Task: estimate the ML-HSE06 result for Na3Al(SO4)3 in R-3.
Answer: estimated bandgap energy 7.67 eV

Q: What does ML-DD-RSH-CAM with spin-orbit coupling give for Si2H24Pd3C9Br3N in P-1?
A: The estimated bandgap energy is 4.98 eV.

Q: What does ML-HSE06 give for orthorhombic Fr2Sr2NiAs2S2 in Cmcm, no. 63?
A: The estimated bandgap energy is 1.27 eV.

Task: estimate the ML-HSE06 result for trigonal Ba15Lu4Ti2Nb3Cr6O45 in P-3m1, no. 164.
Answer: estimated bandgap energy 1.34 eV

Q: What does ML-HSE06 give for orthorhombic La2SbTe2 in Ibam, no. 72?
A: The estimated bandgap energy is 0.00 eV.

Task: estimate the ML-HSE06 result for monoclinic K4RbHg2BiF12 in P21/m, no. 11.
Answer: estimated bandgap energy 4.17 eV

Task: estimate the ML-HSE06 result for Cu3SiS4 in P-43m.
Answer: estimated bandgap energy 0.00 eV

Task: estimate the ML-GW (G0W0 from r2SCAN) result for monoclinic GeSeS in P21/c, no. 14.
Answer: estimated bandgap energy 3.16 eV

Task: estimate the ML-HSE06 result for VCrZn in I4mm.
Answer: estimated bandgap energy 0.00 eV

Q: What does ML-HSE06 give for tetragonal AlIn2Fe4 in I4/mmm, no. 139?
A: The estimated bandgap energy is 0.00 eV.

Task: estimate the ML-HSE06 result for tetragonal Ra8As5I in I-4, no. 82.
Answer: estimated bandgap energy 1.49 eV

Task: estimate the ML-HSE06 result for triclinic In3RuO7 in P-1, no. 2.
Answer: estimated bandgap energy 2.12 eV

Task: estimate the ML-GW (G0W0 from r2SCAN) result for Rb2B2P2O9 in P-1.
Answer: estimated bandgap energy 9.50 eV

Task: estimate the ML-HSE06 result for monoclinic ordered K1.5Na1.5LaYScS6 in C2, no. 5.
Answer: estimated bandgap energy 3.15 eV

Q: What does ML-HSE06 give for cubic Ba2AlMoO6 in Fm-3m, no. 225?
A: The estimated bandgap energy is 1.21 eV.

Task: estimate the ML-HSE06 result for orthorhombic Sn2Se3 in Pnma, no. 62.
Answer: estimated bandgap energy 0.70 eV